# Neural-network predictions for possibly hypothetical materials (not simulated directly)

ML-r2SCAN gives a PdIn15As16(112) slab (#121) an electron work function of 4.8 eV.

ML-r²SCAN on a learned potential's paths predicts that tantalum diffusion via vacancies in Mg4Ta4NbN11 (#186) (ion charge: 3, path: the easiest) has a migration energy barrier of 2.8 eV.

ML-HSE06 gives Zn on Sb's site in Ba9Zr2Re3Sb3O31 (Cmm2) (remark: further charges may be stable) a (1-/0) level relative to the valence band maximum of 0.9 eV.

ML-HSE06 gives Mg4TeSe3 (Amm2) a high-frequency dielectric constant of 4.5.

ML-r²SCAN+rVV10 predicts that non-crystalline ZrO2–Al2O3–HfO2 (45.7 mol% ZrO2, 23.5 mol% Al2O3, 30.9 mol% HfO2) (remark: a learned potential made the glass) has a Young's modulus (Y) of 147 GPa.

ML-r²SCAN+D3 gives amorphous Si15Ge14S71 (remark: a learned potential made the glass) a predicted bandgap energy with band tails omitted of 2.6 eV.

ML-r2SCAN predicts that Ca4LaScAu4 (#139) has an intraband plasma frequency of 3.7 eV.

ML-r²SCAN+rVV10 gives an Ir(111)/ζ-Fe2N-structured Mo2C(110) stack (remark: this method failed a lab check) a work of separation W_sep of 4.7 J m-2.

ML-r²SCAN+rVV10 gives amorphous Ge48Ta23Te21Nb8 oxide (remark: a learned potential made the glass) a volumetric mass density of 5.2 g/cc.

ML-r2SCAN gives the P_Pt–Pt_P double antisite in Zr2PtP (#11) (charge: 0) an E_f (close antisite pair) of 1.3 eV.

ML-r2SCAN gives Mg2Zn (#58) a predicted band gap of 0.0 eV.

ML-r2SCAN predicts that the (110) surface of Y3Ir2Ge3 (Cmcm) has a surface energy σ of 1.3 J m-2.

ML-r²SCAN+rVV10 with HSE06 band edges predicts that the rhombohedral Ba2NF(10-14)/hexagonal WSe2(0001) heterointerface has a valence band offset of Ba2NF with respect to WSe2 of 0.6 eV.

ML-r²SCAN+rVV10 predicts that amorphous In46Si30Ga19Zn5 oxide (remark: a learned potential made the glass) has a Young's modulus (Y) of 93 GPa.

ML-r2SCAN gives Ba3La8Ge2Ir6Pd (#8) an intraband plasma frequency of 1.8 eV.

ML-r²SCAN+rVV10 predicts that In7Se10 (#155) has a K0 of 22 GPa.

ML-HSE06 predicts that a (H3O)ClO4(011) slab (#14) (from the bulk band edges) has an E_vac − E_VBM of 9.7 eV.

ML-r2SCAN gives a Zr2C(110) slab (#136) an electron work function of 3.3 eV.

ML-r²SCAN+rVV10 with HSE06 band edges gives a Pt(001)/litharge-structured SnO(001) stack an electron barrier height of 0.0 eV.

ML-r2SCAN predicts that Yb3Si3Ga8 (#71) has a formation enthalpy of -0.4 eV/atom.

ML-r²SCAN+rVV10 gives C24Br26N4Al2 (#2) an electron effective mass of 5 m_0.

ML-r²SCAN+rVV10 with HSE06 band edges gives the cubic BeSe(110)/orthorhombic LaYO3(100) heterointerface a valence band offset of BeSe with respect to LaYO3 of 2.1 eV.

ML-r²SCAN+U gives an YbTiSbO6(11-22) slab (#149) a surface energy σ of 1.2 J m-2.

ML-r2SCAN predicts that a LaAgMgP2(10-13) slab (#156) has a surface energy σ of 0.8 J m-2.

ML-r2SCAN predicts that ZnSnAsP (#24) has an electronic part of the relative permittivity at the r²SCAN level of 12.

ML-r2SCAN gives Mg4SiN4 (#2) a high-frequency dielectric constant of 4.5.

ML-r²SCAN and r²SCAN+rVV10 predicts that C18H9N5 (#2) has a static dielectric constant of 4.5.

ML-r2SCAN gives Ca2Hf3Zn4SiPd (#194) a formation enthalpy of -0.4 eV/atom.

ML-r2SCAN gives largely disordered LuTi on amorphous Al2O3 (remark: a learned potential made the glass; this method failed a lab check) a metal gate effective work function of 3.3 eV.

ML-r²SCAN+rVV10 with HSE06 band edges gives a Pt3Sn(111)/antifluorite-structured Li2O(110) stack an electron barrier height of 4.0 eV.

ML-r²SCAN+rVV10 predicts that Cd and Zn on each other's sites in Hg2Cd2ZnTe5 (I-4m2) (charge: 0) has an E_f (close antisite pair) of -0.1 eV.

ML-r2SCAN gives Cr7Mn2Si3 (P42/mmc) a K0 of 131 GPa.